Surrogate-model predictions

With surrogate HSE06, we obtain for Mn on Si's site next to interstitial O in 4H-SiC a binding energy (positive if they attract) (Mn_Si(0) + O_i(0) → Mn_Si–O_i(0)) of 0.99 eV.
Calculations on Te on the O site paired with a O vacancy carrying total charge 0 in In2O3 (bixbyite) with estimated r2SCAN yield a rate-limiting migration barrier of 3.14 eV.
Calculations on Si substituting for Hf next to an extra, interstitial Li atom in baddeleyite-type HfO2 with ML-HSE06 yield a binding energy (positive if they attract) (Fermi level at the host's own trapped hole's level) of 0.3 eV.
With ML-predicted HSE06, we obtain for a Ni atom at an interstitial site beside a C interstitial in silicon a binding energy (positive if they attract) (Fermi level at mid-gap) of 0.88 eV.
Calculations on Zr_int with charge +2 in zinc-blende ZnTe with surrogate r2SCAN yield a kinetic barrier to long-range diffusion of 1.47 eV.
With ML-predicted HSE06, we obtain for a nearest-neighbor pair of Mo replacing a Ga atom and Be in place of one Ga atom in beta-Ga2O3 a charge-conserving binding energy for Be_Ga(-1) + Mo_Ga(+1) → Be_Ga–Mo_Ga(0) of 0.55 eV.
With ML-estimated HSE06, we obtain for a Mn atom occupying a Ga site paired with a Cl_i interstitial in wurtzite GaN a complex binding energy with E_F at mid-gap of 1.33 eV.
Calculations on a lithium interstitial beside cobalt in place of one carbon atom in C (Fd-3m) with surrogate HSE06 yield an energy released by the reaction Co_C(-1) + Li_i(0) → Co_C–Li_i(-1) of 2.68 eV.
With ML-estimated HSE06, we obtain for a complex of carbon in place of one nitrogen atom and a manganese atom at an interstitial site in wurtzite AlN (P63mc) a fixed-charge binding energy for C_N(-1) + Mn_i(+1) → C_N–Mn_i(0) of 1.51 eV.
Calculations on arsenic at an oxygen site beside aluminum replacing a silicon atom in alpha-quartz SiO2 with estimated HSE06 (remark: shallow levels aren't counted) yield a location of ε(0/-1) above the valence band edge of 4.13 eV.
With surrogate r2SCAN, we obtain for I(i), q = +3 in Al2O3 (θ-phase) a long-range migration barrier of 1.39 eV.
Calculations on As on Cd's site next to Ca on Cd's site in zinc-blende CdTe with surrogate HSE06 yield a binding energy, neutral complex from neutral partners of 0.2 eV.
Calculations on the nearest-neighbour configuration of a single Ta atom replacing Ge and S substituting for O in rutile GeO2 with ML-HSE06 (remark: shallow levels aren't counted) yield a +5/+3 thermodynamic level (from VBM) of 0.29 eV.
Calculations on an empty Hf lattice site and a vacancy left by a missing O atom side by side in zircon-type HfSiO4 with surrogate HSE06 (remark: shallow levels aren't counted) yield an energy of the +2/0 transition below the conduction band bottom of 5.99 eV.
Calculations on a Mg atom occupying a Zr site paired with Te on the O site in HfZrO4 (Pc) (an ordered alloy) with ML-predicted HSE06 yield a complex binding energy with E_F at mid-gap of 0.73 eV.
With estimated HSE06, we obtain for O on the F sublattice and N at a site normally held by F on neighbouring sites in fluorite CaF2 a binding energy (positive if they attract) (N_F(+3) + O_F(+1) → N_F–O_F(+4)) of 0.42 eV.
Calculations on a complex of Ga in place of one O atom and substitutional N on the O sublattice in m-ZrO2 with estimated HSE06 yield a binding energy for E_F pinned at mid-gap of 2.14 eV.
With ML-estimated HSE06, we obtain for Zr on Ga's site next to Zr on Ga's site in cubic GaAs a binding energy for E_F pinned at the conduction band's bottom of -0.08 eV.
Calculations on F on the O sublattice next to Sr occupying one In site in InGaZnO4 (P2/m) (an ordered alloy) with ML-predicted HSE06 (remark: shallow levels aren't counted) yield a +1/0 ionization level above the VBM of 0.17 eV.
Calculations on As on N's site next to Mg on Si's site in β-Si3N4 with ML-HSE06 yield a stabilization energy of the pair in As_N(+1) + Mg_Si(-1) → As_N–Mg_Si(0) of 2.61 eV.
Calculations on Cr on the Ru site paired with a Ru vacancy in Ru (hcp) with ML-estimated r2SCAN yield a migration barrier of 2.17 eV.
With ML-HSE06, we obtain for the V_Zn-Li_i pair in wurtzite ZnO a binding energy of the neutral pair of 3.62 eV.
With surrogate r2SCAN, we obtain for mobile interstitial Co [+2] in In0.5Ga0.5As, with In and Ga in alternate (001) planes (the real alloy is mostly random) a long-range migration barrier of 0.51 eV.